{"formula": "rhombohedral ordered PbTe0.5S0.5(10-14) surface", "sg": "R-3m", "xc": "ML-r2SCAN+rVV10", "valence band maximum below the vacuum level [eV]": 4.64}
{"formula": "K2O (111)/CuGaSe2 (101) interface", "xc": "ML-r2SCAN+rVV10", "remark": "this method failed a lab check", "separation work [J/m²]": 0.42}
{"formula": "cubic Cs2TeCl6", "sg": "Fm-3m", "xc": "ML-r2SCAN and r2SCAN+rVV10", "static dielectric constant κ": 6.30}
{"formula": "La4PTeSe2", "sg": "P2/m", "xc": "ML-r2SCAN+rVV10", "bulk modulus K [GPa]": 71}
{"formula": "ZrPd9Bi2", "sg": "P4/mmm", "case": "(102) surface", "xc": "ML-RPBE", "RPBE adsorption energy of Cl [eV]": -1.48}
{"formula": "In0.3125Ga0.6875As/AlAs0.25Sb0.75 on In0.6875Al0.3125P(001)", "xc": "ML-HSE06 + spin-orbit coupling", "remark": "this method failed a lab check", "valence band offset (In0.3125Ga0.6875As relative to AlAs0.25Sb0.75) [eV]": -0.35}
{"formula": "amorphous As0.14Te0.86", "xc": "ML-r2SCAN+D3", "remark": "a learned potential made the glass", "per-atom formation energy [eV atom⁻¹]": 0.12}
{"formula": "amorphous Ge0.5Si0.09S0.41", "xc": "ML-r²SCAN", "remark": "a learned potential made the glass", "static dielectric constant": 16.3}
{"formula": "monoclinic C12H20N6O8S2Zn", "sg": "C2/m", "xc": "ML-r2SCAN+rVV10", "conduction-band effective mass [m₀]": 5.6}
{"formula": "Ca4AsP2", "sg": "I-42d", "case": "neutral As vacancy, As-rich", "xc": "ML-r²SCAN", "E_form [eV]": 1.24}
{"formula": "orthorhombic DyMg5Pt(130) surface", "sg": "Cmcm", "xc": "an ML model of the study of adsorption in HSE06 (starting from r2SCAN's structures)", "chlorine adsorption energy calculated with the HSE06 hybrid functional [eV]": -2.45}
{"formula": "In0.5625Ga0.4375As0.875P0.125/MgSe heterojunction, coherently strained to (110)-oriented GaAs0.25Sb0.75", "xc": "ML-HSE06 + spin-orbit coupling", "remark": "this method failed a lab check", "conduction band offset (MgSe relative to In0.5625Ga0.4375As0.875P0.125) [eV]": 1.15}